# Predictions of a model fitted to DFT for known or invented materials (not first-principles results)

Compound  Space group  Case  Method  Remark  Result
PbHg3CdZn4Sn3O16  #1  -  ML-GW (G0W0 from r2SCAN)  -  estimated bandgap energy 1.6 eV
Na2InAlS4  #82  point defect V_Al^{0}, aluminum chemical potential at its upper limit  ML-r2SCAN+rVV10  -  E_f 6.2 eV
Ge2VI6  C2/m  -  ML-r2SCAN+U  -  mh* 2.0 m0
Ga3AlN4  #215  point defect Sn_Ga  ML-HSE06  further charges may be stable  (1+/0) CTL above the VBM 3.6 eV
YCu3Al5  Cmcm  (001) surface  ML-r2SCAN  -  electron work function 4.0 eV
NaAcPo2  #166  -  ML-r2SCAN+rVV10  -  average electron effective mass 0.4 m0
Na2Al2SeS3  #5  -  ML-DD-RSH-CAM with spin-orbit coupling  -  estimated bandgap energy 5.4 eV
amorphous Ge22Sb5Te7Se66  -  -  an ML model of a learned potential  -  volumetric mass density 4.2 g/cm³
Sn(SO4)2  P-3  -  ML-r2SCAN+rVV10  -  average electron effective mass 0.8 m0
KZn2B3O7  #15  (30-1) facet, from the bulk band edges  ML-r2SCAN  -  VBM depth below vacuum 6.7 eV
CsWI6  R-3  -  ML-HSE06  -  estimated bandgap energy 0.5 eV
Fe9Ge4Bi6Pt11  #223  -  ML-r2SCAN  -  bulk modulus B 130 GPa